Approximate values from a learned model for real and hypothetical materials (not calculations):

We ran ML-r²SCAN+rVV10 on Fm-3m TiN(100) on F-43m ZnS(100) (remark: this method failed a lab check) and found that its work of separation is 0.92 J/m².
When a tetrapalladium sulfide (001)/indium arsenide (110) stack, lattice match 2 is calculated with ML-r²SCAN+rVV10 (remark: this method failed a lab check), the work of separation is 2.34 J/m².
We ran ML-r²SCAN+rVV10 on a SnF₃(100)/Sb₂Te(0001) stack (remark: this method failed a lab check) and found that its work of separation is 0.18 J/m².
When an iron(110)/cubic strontium zirconate (110) stack is calculated with ML-r²SCAN+rVV10 (remark: this method failed a lab check), the work of separation is 1.78 J/m².
When a strontium titanate (110)/ScAlN₂(110) [wurtzite (10-10)] stack is calculated with ML-r²SCAN+rVV10 (remark: this method failed a lab check), the work of separation is 1.59 J/m².
When Fddd Sc2S3(001) on Pnma SrCaSn(100) is calculated with ML-r²SCAN+rVV10 (remark: this method failed a lab check), the work of separation is 1.13 J/m².
When P63/mmc PtSb(10-10) on Im-3m Cr(100) is calculated with ML-r²SCAN+rVV10 (remark: this method failed a lab check), the work of separation is 2.21 J/m².
We ran ML-r²SCAN+rVV10 on Fm-3m TaC(100) on Im-3m W(111), fit 3 (remark: this method failed a lab check) and found that its work of separation is 4.13 J/m².
We ran ML-r²SCAN+rVV10 on P-421m BaSe3(001) on R3c BiFeO3(11-20) (remark: this method failed a lab check) and found that its work of separation is 0.94 J/m².
When a strontium metatantalate (101)/boron phosphide (110) stack is calculated with ML-r²SCAN+rVV10 (remark: this method failed a lab check), the work of separation is 0.75 J/m².
We ran ML-r²SCAN+rVV10 on a zinc monoarsenide (010)/lithium cobalt oxide (0001) stack (remark: this method failed a lab check) and found that its work of separation is 0.50 J/m².
We ran ML-r²SCAN+rVV10 on a Nb₆C₅(021)/CZTS(100) stack (remark: this method failed a lab check) and found that its work of separation is 2.27 J/m².
When Fm-3m K2SiF6(110) on Pm-3m RbCaF3(110), fit 3 is calculated with ML-r²SCAN+rVV10 (remark: this method failed a lab check), the work of separation is 0.61 J/m².
We ran ML-r²SCAN+rVV10 on a rubidium chloride (100)/Pt₃Ge₂(100) stack, lattice match 2 (remark: this method failed a lab check) and found that its work of separation is 0.52 J/m².
We ran ML-r²SCAN+rVV10 on a hafnium disilicide (010)/silver(III) oxide (010) stack (remark: this method failed a lab check) and found that its work of separation is 6.96 J/m².
We ran ML-r²SCAN+rVV10 on a tin dioxide (101)/potassium lutetium sulfide (10-11) stack (remark: this method failed a lab check) and found that its work of separation is 0.98 J/m².
When C2/c Ba2ZnO3(001) on Fm-3m ZrN(100) is calculated with ML-r²SCAN+rVV10 (remark: this method failed a lab check), the work of separation is 1.31 J/m².
We ran ML-r²SCAN+rVV10 on an YNiBi(110)/hexagonal silicon nitride (10-10) stack, lattice match 2 (remark: this method failed a lab check) and found that its work of separation is 2.25 J/m².
When a barium telluride (100)/magnesium stannide (110) stack, lattice match 2 is calculated with ML-r²SCAN+rVV10 (remark: this method failed a lab check), the work of separation is 0.53 J/m².
When a cubic tantalum nitride (100)/barium orthostannate (001) stack is calculated with ML-r²SCAN+rVV10 (remark: this method failed a lab check), the work of separation is 0.91 J/m².
When a titanium disilicide (111) [Fddd]/lanthanum oxytelluride (102) stack is calculated with ML-r²SCAN+rVV10 (remark: this method failed a lab check), the work of separation is 0.80 J/m².
When a Pd₇Se₂(100)/perovskite calcium stannate (001) stack is calculated with ML-r²SCAN+rVV10 (remark: this method failed a lab check), the work of separation is 1.32 J/m².
When a ScAl₃N₄(010) [wurtzite (11-20)]/zinc phosphide (001) stack is calculated with ML-r²SCAN+rVV10 (remark: this method failed a lab check), the work of separation is 1.17 J/m².
We ran ML-r²SCAN+rVV10 on a KLaTe₂(01-12)/iridium oxide (110) stack (remark: this method failed a lab check) and found that its work of separation is 1.62 J/m².
When P4/nmm ZrSiS(001) on Pm-3m ScPd3(100) is calculated with ML-r²SCAN+rVV10 (remark: this method failed a lab check), the work of separation is 1.96 J/m².
We ran ML-r²SCAN+rVV10 on a KNdS₂(10-14)/Ba₃P₄(100) stack (remark: this method failed a lab check) and found that its work of separation is 0.64 J/m².
When a Ge₂As₂Te₅(0001)/rhodium(110) stack is calculated with ML-r²SCAN+rVV10 (remark: this method failed a lab check), the work of separation is 2.76 J/m².
We ran ML-r²SCAN+rVV10 on a tin diselenide (0001)/germanium(100) stack (remark: this method failed a lab check) and found that its work of separation is 1.04 J/m².
When a vanadium aluminum carbide (0001)/lanthanum bromide (10-11) stack is calculated with ML-r²SCAN+rVV10 (remark: this method failed a lab check), the work of separation is 1.22 J/m².
When a lanthanum oxytelluride (102)/cubic calcium titanate (100) stack is calculated with ML-r²SCAN+rVV10 (remark: this method failed a lab check), the work of separation is 1.46 J/m².
When P4/mmm MnGa(101) on Fd-3m NdMg2(111), fit 2 is calculated with ML-r²SCAN+rVV10 (remark: this method failed a lab check), the work of separation is 2.27 J/m².
We ran ML-r²SCAN+rVV10 on a nickel subsulfide (10-11)/RbYS₂(0001) stack, lattice match 2 (remark: this method failed a lab check) and found that its work of separation is 0.33 J/m².